## In0.1875Al0.8125As0.75P0.25/GaAs0.0625P0.9375 on GaP(001)
ML-HSE06 with spin–orbit coupling results
remark: this method failed a lab check
hole barrier from the first layer into the second: 0.1 eV

## tetragonal Bi2O2Se(103) on trigonal ZrSe2(0001)
ML-r2SCAN+rVV10 results
remark: this method failed a lab check
work of separation: 0.4 J/m²

## Fe2HfO5 (Cmcm), (001) surface, from the bulk band edges
ML-r2SCAN+U results
ionization potential: 5.8 eV

## tetragonal Zn5Al2S8 (I-4m2)
ML-r2SCAN+rVV10 results
bulk modulus: 67 GPa